Surrogate-model predictions (not first-principles results)

We ran ML-DFT (r2SCAN) on the (111) Y7Ta3O18 surface in P-1 and found that its surface energy is 1.00 J/m2.

We ran ML-DFT (r2SCAN) on the (111) LiMg3Ni8O16 surface in Cmmm and found that its surface energy is 1.55 J/m2.

When the (010) MnPd2 surface in Cmcm is calculated with ML-DFT (r2SCAN), the surface energy is 1.66 J/m2.

We ran ML-r²SCAN+U on the (10-14) surface of MnHfO3 in R-3 and found that its surface energy is 1.03 J/m2.

When the (100) Ca2SrSi2O7 surface in P-42_1m is calculated with ML-DFT (r2SCAN), the surface energy is 1.17 J/m2.

When the (211) surface of Ca2LaVN4 in Pmn21 is calculated with ML-DFT (r2SCAN), the surface energy is 1.07 J/m2.

We ran ML-DFT (r2SCAN) on the (101) Hf3Ru5B2 surface in P4/mbm and found that its surface energy is 2.86 J/m2.

We ran ML-r²SCAN+rVV10 on the (0001) surface of ZrDy3 in P63/mmc and found that its surface energy is 1.33 J/m2.

When the (100) Ag16Mg7TeO32 surface in I-4 is calculated with ML-DFT (r2SCAN), the surface energy is 1.02 J/m2.

When the (011) surface of TaGa in Imma is calculated with ML-DFT (r2SCAN), the surface energy is 1.94 J/m2.

When the (310) MnPtO4 surface in Cmmm is calculated with ML-DFT (r2SCAN), the surface energy is 1.47 J/m2.

We ran ML-DFT (r2SCAN) on the (130) K2Th2Se5 surface in Cmc2_1 and found that its surface energy is 0.39 J/m2.

When the (110) NdZrBi3 surface in Pbcm is calculated with ML-r²SCAN+rVV10, the surface energy is 0.89 J/m2.

We ran ML-DFT (r2SCAN) on the (103) InNi5Si2 surface in Immm and found that its surface energy is 1.59 J/m2.

When the (213) Zr5Ni3 surface in I4/mcm is calculated with ML-DFT (r2SCAN), the surface energy is 1.87 J/m2.

When the (0001) K3Ac3PaS8 surface in R-3m is calculated with ML-DFT (r2SCAN), the surface energy is 0.34 J/m2.